Surrogate-model predictions

According to estimated HSE, the Te_Si–Sn_C pair in 4H-SiC (remark: shallow levels aren't counted) has a trap level Et − Ev (0/2+) of 2.22 eV.
At the surrogate HSE level, the Ti_Hf–As_Hf pair in HfZrO4 [Pc, #7] (compositionally ordered alloy) (remark: shallow levels aren't counted) shows a trap level Et − Ev (4-/2-) of 4.89 eV.
At the estimated HSE level, the Sn_Al–Ca_Al pair in alpha-Al2O3 [R-3c, #167] (remark: shallow levels aren't counted) shows a trap level Et − Ev (+/2+) of 0.32 eV.
At the surrogate HSE level, vanadium at an interstitial site neighboring substitutional selenium in Si (remark: shallow levels aren't counted) shows a trap level Et − Ev (0/+) of 0.97 eV.
According to estimated HSE, the F_i–Y_Si pair in zircon-type HfSiO4 (remark: shallow levels aren't counted) has a trap level Et − Ev (-/0) of 1.63 eV.
According to surrogate HSE, Cl on O's site next to interstitial F in β-Ga2O3 [C2/m] (remark: shallow levels aren't counted) has a trap level Et − Ev (0/+) of 0.78 eV.
According to ML-predicted HSE, B on C's site next to interstitial Mn in C [Fd-3m] (remark: shallow levels aren't counted) has a trap level Et − Ev (-/0) of 5.12 eV.
At the estimated HSE level, Zr on B's site next to interstitial Fe in BN [F-43m] (remark: shallow levels aren't counted) shows a trap level Et − Ev (0/+) of 4.22 eV.
According to surrogate HSE, the F_O–C_O pair in ZnO (remark: shallow levels aren't counted) has a trap level Et − Ev (+/3+) of 0.38 eV.
At the surrogate HSE level, the F_S–Be_Mo pair in molybdenite (MoS2) [P63/mmc, #194] (remark: shallow levels aren't counted) shows a trap level Et − Ev (2-/-) of 0.74 eV.
According to surrogate HSE, the O_i–F_i pair in low quartz (SiO2) (remark: shallow levels aren't counted) has a trap level Et − Ev (-/0) of 3.04 eV.
At the ML-HSE level, the Na_i–La_Si pair in β-Si3N4 (remark: shallow levels aren't counted) shows a trap level Et − Ev (+/2+) of 0.07 eV.